Approximate values from a learned model.

ML-r²SCAN run on Zr₂PbBaO₆ in No. 4 finished: predicted bandgap = 3.72 eV
an ML model of the study of adsorption in HSE06+D4 (starting from r2SCAN+rVV10's structures) run on Au₅Pm₃(110) slab in No. 63 finished: O adsorption energy (HSE06+D4) = -0.97 eV
ML-r2SCAN+rVV10 run on amorphous Ge–Te–S (34 at.% Ge, 55 at.% Te and 11 at.% S) (remark: a learned potential made the glass) finished: gravimetric density = 5.07 g/cm3
ML-r²SCAN run on GdScZnO₄ in No. 74, at T = 300 K finished: lattice contribution to thermal conductivity in the isotopically pure limit = 8.0 W/(m·K)
ML-r²SCAN run on In₂NiMn in No. 123 finished: shear modulus μ = 40.4 GPa
ML-r2SCAN with hybrid band edges run on a-Ge₂Lu₂O₅ on WSe₂ monolayer (remark: a learned potential made the glass; this method failed a lab check) finished: conduction band offset (CBO, Ge₂Lu₂O₅ minus WSe₂) = 1.16 eV
ML-HSE06 with spin–orbit coupling run on Al₀.₈₇₅Ga₀.₁₂₅As₀.₁₈₇₅P₀.₆₈₇₅Sb₀.₁₂₅/In₀.₂₅Al₀.₇₅As₀.₈₇₅P₀.₁₂₅ heterojunction grown on GaP(001) (remark: this method failed a lab check) finished: conduction band offset Ec(In₀.₂₅Al₀.₇₅As₀.₈₇₅P₀.₁₂₅) − Ec(Al₀.₈₇₅Ga₀.₁₂₅As₀.₁₈₇₅P₀.₆₈₇₅Sb₀.₁₂₅) = 0.06 eV
ML-r2SCAN+rVV10 run on Y3CuSnS7 in P63, (10-10) surface, from the bulk band edges finished: ionization energy = 5.86 eV
ML-r²SCAN run on Sb₇O₅F₁₁ in No. 5 finished: CBM effective mass = 2.33 m₀
ML-r2SCAN+rVV10 run on AuPb₃PrLaF₁₅ in No. 2 finished: static dielectric constant ε0 = 16.6
ML-r²SCAN run on ZrTe₂O₈ in No. 3 finished: E_f = -1.70 eV atom⁻¹
ML-r2SCAN+rVV10 with HSE06 band edges run on Fd-3m Bi2Ru2O7(111) on Pnnm In4Te3(010) (remark: this method failed a lab check) finished: n-SBH = 0.28 eV